Rough figures, taken from calculations and perturbed at random

approximate HSE06 run on HfZrO4 (Pc), La in place of one Zr atom paired with a W_Hf substitution, an ordered alloy finished: transition level above valence band (0/-1) = 4.07 eV
approximate HSE06 run on c-Si, Bi_Si-C_Si pair finished: ε(+1/0) above the valence band maximum = 0.57 eV
approximate HSE06 run on wurtzite GaN (P63mc), B-on-Ga substitution in the first coordination shell of the Ga_i defect finished: transition level above valence band (+1/0) = 3.09 eV
approximate HSE06 run on polar orthorhombic HfO2, N on O's site next to Sr on Hf's site finished: ε(0/-1) referenced to the valence band edge = 2.41 eV
approximate HSE06 run on α-Al2O3, nearest-neighbor pair of a N atom occupying an O site and a Ge_Al substitution finished: (0/-2) level measured from the valence band maximum = 6.8 eV
approximate HSE06 run on hafnon (HfSiO4), V_O vacancy beside a F atom occupying an O site finished: thermodynamic charge transition level (-1/-2) from the valence band = 6.67 eV
approximate HSE06 run on quartz (SiO2) (P3221), Ge substituting for Si paired with substitutional N on the O site at nearest-neighbour distance finished: energy of the 0/-1 transition above the valence band top = 3.34 eV
approximate HSE06 run on 4H-SiC, nearest-neighbour pair of Al on the Si sublattice and Ge at a site normally held by Si finished: ε(0/-1) referenced to the valence band edge = -0.13 eV
approximate HSE06 run on rhombohedral LaAlO3 (R-3c), Ca occupying one La site adjacent to the Hf-on-Al substitution finished: energy of the +1/0 transition above the valence band top = 0.34 eV
approximate HSE06 run on diamond (C), substitutional S on the C site with Sn occupying one C site as its nearest neighbour finished: transition level above valence band (+2/+1) = 2.31 eV